Compound  Symmetry  Method  Total (electronic + ionic) dielectric constant
distrontium stannate  Pbam, no. 55  ML-r²SCANh  11.7
KCaBO3  P1  ML-r2SCAN  7.7
Er2MgSe4  Fd-3m  ML-r²SCAN and r²SCAN+rVV10  12.2
NaSi$_{2}$N$_{3}$  Cmc2$_{1}$, no. 36  ML-r2SCAN  8.4
Cd$_{3}$Be$_{2}$O$_{5}$  Cmc2$_{1}$, no. 36  ML-r2SCAN  11.5
BaCaSmH$_{7}$  P4$_{1}$2$_{1}$2, no. 92  ML-r2SCAN  14.6
Ga$_{2}$SiN$_{3}$  P-3m1, no. 164  ML-r2SCAN  13.9
LaYTeO$_{6}$  P2/c, no. 13  ML-r2SCAN  14.7